Approximate values: calculated results with some random noise added.

Approximate r²SCAN Q (diffusion) for In migration by the vacancy mechanism in Co (P63/mmc, hcp, on Co's site, paired with a vacancy of Co): about 2.37 eV.
For ZrSe2 on WTeS (remark: this method failed a lab check: barrier for holes), the valence band lineup (WTeS measured from ZrSe2) expected from approximate r2SCAN+rVV10 with HSE06 band edges is -0.6 eV.
For Y on Ti's site in anatase TiO2 (I41/amd), the approximate HSE charge-state transition level (0/−) referenced to the VBM is about 1.28 eV.
The valence band lineup (GeSe measured from WTeSe) obtained with approximate r2SCAN+rVV10 with HSE06 band edges for WTeSe on GeSe (remark: this method failed a lab check: barrier for holes) is 0.25 eV.
Note on YN (100) [Fm-3m]/GaAs (100) [F-43m]: work of separation per unit area with approximate r2SCAN+rVV10 is 1.33 J/m2.
Estimated work of separation per unit area for MnIr (101) [P4/mmm]/Pt3Si (110) [C2/m] (approximate r2SCAN+rVV10): 3.9 J/m2.
The segregation energy relative to bulk silicon obtained with approximate r²SCAN for substitutional As on Ge or Si sites at the Si/Si0.75Ge0.25(001) heterointerface (1.66×10¹⁴ cm⁻²) (remark: the alloy is an ordered stand-in) is 0.03 eV.
The approximate r2SCAN+rVV10 with HSE06 band edges prediction for the Schottky barrier height for electrons of CrO2 (110) [P42/mnm] on CuGaSe2 (101) [I-42d] (remark: this method failed a lab check: a barrier's change between two metals on one substrate) is about 0.78 eV.
Next is a Σ7(123) grain boundary in Rh with H in hole 1 and P in hole 3 and H for its roomy atom and S for its tight atom, where approximate r2SCAN (VASP, on a learned potential's structure, cutoff ev: 450, mesh ang: 32, semicore: True) puts the segregation energy per defect at about -1.07 eV.
Next is a defect pair of a native oxygen interstitial and a tin dopant on a hafnium site in monoclinic HfO2 (P21/c), where approximate r²SCAN puts the binding energy (Sn_{Hf}^0 + O_{i}^+ → (Sn_{Hf}–O_{i})^+, energy released on pairing) at 0.1 eV.
The approximate HSE data give the charge-state transition level (0/−) referenced to the VBM for an aluminum dopant on a zirconium site in ordered Hf0.5Zr0.5O2 (Pc, ordered arrangement of the alloy atoms) as about 0.60 eV.
Approximate r²SCAN predicts the migration barrier for 3D diffusion for Te migration by the vacancy mechanism in AlAs (F-43m, zinc-blende, on As's site, paired with a vacancy of As, charge +2) (remark: The guest and the vacancy have formal charges of one sign, so they may repel, and be kept together only by the definition) to be about 2.54 eV.
Applied to the tin–vacancy pair moving on the platinum sublattice in fcc Pt, approximate r²SCAN gives the vacancy formation energy as about 0.5 eV.
Evaluating the migration barrier for 3D diffusion for Ca migration by the interstitial mechanism in GaP (F-43m, zinc-blende, charge +2) with approximate HSE gives 1.92 eV.
Within the approximate r²SCAN approximation, the max. E_TS over solute jumps for Be migration by the vacancy mechanism in La2O3 (P-3m1, hexagonal, on La's site, paired with a vacancy of La, charge -4) (remark: The guest and the vacancy have formal charges of one sign, so they may repel, and be kept together only by the definition) takes the value 0.6 eV.
Evaluating the segregation energy relative to bulk germanium for the Cu interstitial at the interface between Ge and the Si(111) substrate (1.95×10¹⁴ cm⁻²) (remark: another sort of site lies lower) with approximate HSE gives about -0.5 eV.
The segregation energy relative to bulk silicon for Zn in place of Ge or Si at the interface of Ge on Si(001) (1.69×10¹⁴ per cm²), according to approximate HSE, is about -0.89 eV.
